Surrogate-model predictions

Task: estimate the ML-r²SCAN+rVV10 result for Pnma SrCaGe(001) on R-3m RbSmS2(0001).
Answer: work of separation 0.66 J/m²

Q: What does ML-r²SCAN+rVV10 give for TmIn3(100) on an Y2C(0001) substrate?
A: The work of separation is 2.46 J/m².

Task: estimate the ML-r²SCAN+rVV10 result for LaRu2(100) on an AlInP2(100) [zincblende (110)] substrate (remark: this method failed a lab check: work of separation).
Answer: work of separation 2.59 J/m²

Task: estimate the ML-r²SCAN+rVV10 result for Ca4As2O(101) on a cubic GaN(110) substrate.
Answer: work of separation 1.39 J/m²

Q: What does ML-r²SCAN+rVV10 give for P-3m1 Ni2In3(01-11) on P63/mmc Sr(10-10)?
A: The work of separation is 1.67 J/m².

Q: What does ML-r²SCAN+rVV10 give for GaP(100) on a Cu2HgGeS4(001) substrate?
A: The work of separation is 1.31 J/m².

Q: What does ML-r²SCAN+rVV10 give for MoC(10-10) on a GeSe(100) substrate (remark: this method failed a lab check: work of separation)?
A: The work of separation is 1.18 J/m².

Task: estimate the ML-r²SCAN+rVV10 result for LiH(100) on a La2O2Te(103) substrate.
Answer: work of separation 0.44 J/m²

Q: What does ML-r²SCAN+rVV10 give for WN(0001) on a tetragonal BaTiO3(210) substrate (remark: this method failed a lab check: work of separation)?
A: The work of separation is 2.84 J/m².

Task: estimate the ML-r²SCAN+rVV10 result for AlNbO4(110) on a Mg2Sn(111) substrate.
Answer: work of separation 0.9 J/m²

Q: What does ML-r²SCAN+rVV10 give for ScSe(100) on an Y2S3(10-1) substrate (remark: this method failed a lab check: work of separation)?
A: The work of separation is 0.73 J/m².

Task: estimate the ML-r²SCAN+rVV10 result for Cr(100) on a SrTiN2(001) substrate (remark: this method failed a lab check: work of separation).
Answer: work of separation 1.12 J/m²

Q: What does ML-r²SCAN+rVV10 give for Pd13Te3(100) on a TiAl(001) substrate?
A: The work of separation is 4.71 J/m².

Task: estimate the ML-r²SCAN+rVV10 result for Pmmn CuTe(001) on P4/mmm NbIr(110).
Answer: work of separation 1.94 J/m²

Q: What does ML-r²SCAN+rVV10 give for Nb(110) on a LaVO4(001) substrate (remark: this method failed a lab check: work of separation)?
A: The work of separation is 2.18 J/m².

Q: What does ML-r²SCAN+rVV10 give for Im-3m Ta(111) on I-42d CaGeN2(110) (remark: this method failed a lab check: work of separation)?
A: The work of separation is 3.47 J/m².

Task: estimate the ML-r²SCAN+rVV10 result for CuGaS2(110) on an InGaSb2(112) [zincblende (110)] substrate.
Answer: work of separation 0.4 J/m²

Q: What does ML-r²SCAN+rVV10 give for Pm-3n Nb3Sn(110) on Cmcm SrSn(010)?
A: The work of separation is 1.57 J/m².

Q: What does ML-r²SCAN+rVV10 give for I4/mcm Ir3Si(110) on Fm-3m Co2MnSi(110)?
A: The work of separation is 4.7 J/m².

Q: What does ML-r²SCAN+rVV10 give for CuAl2(110) on an YPt2(111) substrate?
A: The work of separation is 3.59 J/m².

Task: estimate the ML-r²SCAN+rVV10 result for WP2(021) on a NiSb(10-10) substrate.
Answer: work of separation 1.01 J/m²

Task: estimate the ML-r²SCAN+rVV10 result for CuSbS2(001) on a BaMoO4(001) substrate.
Answer: work of separation 0.36 J/m²

Task: estimate the ML-r²SCAN+rVV10 result for Ru(10-11) on a SrGa4O7(100) substrate (remark: this method failed a lab check: work of separation).
Answer: work of separation 2.54 J/m²

Q: What does ML-r²SCAN+rVV10 give for NbP(101) on an YPo(100) substrate?
A: The work of separation is 2.39 J/m².